Li2Nb4S11 (space group C2)
functional: ML-r2SCAN+rVV10
formation energy: -1.16 eV per atom

orthorhombic LaYO3 (110)/rhombohedral Al2O3 (0001)
functional: ML-r2SCAN+rVV10 with HSE06 band edges
valence offset (film less substrate): 1.00 eV

Sn2Te3 (space group P-31m, No. 162)
functional: ML-r2SCAN+rVV10
remark: without LO-TO splitting
highest zone-center phonon frequency: 180 cm⁻¹

CsPt2Si (space group P6222), (10-11) surface
functional: ML-r²SCAN
surface energy: 0.48 J/m²

Ba4Ta2O9 (space group P4_2/nmc, No. 137), oxygen vacancy
functional: ML-HSE06
remark: further charges may be stable
transition level above valence band (0/-1): 4.95 eV

ML antimonene contacted by Os (0001)
functional: ML-r2SCAN+rVV10
unrelaxed work of separation: 1.84 J/m²

Te2SnAs3 (space group P-4m2, No. 115)
functional: ML-r²SCAN
plasma frequency: 5.29 eV

GaAs0.6875Sb0.3125/Al0.0625Ga0.9375As0.8125P0.1875 heterojunction (substrate: In0.1875Al0.8125P(110))
functional: ML-HSE06+SOC
remark: this method failed a lab check
electron barrier from the first layer into the second: 0.26 eV

In0.5Al0.1875Ga0.3125As/In0.0625Al0.9375As heterojunction (substrate: In0.035Al0.965As(001))
functional: ML-HSE06+SOC
remark: this method failed a lab check
electron barrier from the first layer into the second: 0.40 eV

ScSiPt (space group P4/nmm, No. 129)
functional: ML-r2SCAN+rVV10
formation energy: -1.16 eV per atom

Fm-3m YSb(100) on P21/c HfO2(111), fit 2
functional: ML-r2SCAN+rVV10
remark: this method failed a lab check
work of separation: 0.88 J/m²

WO2 (space group P6_3/mmc, No. 194), W–O antisite pair, charge: 0
functional: ML-r2SCAN+rVV10
energy to exchange two nearby atoms: 12.97 eV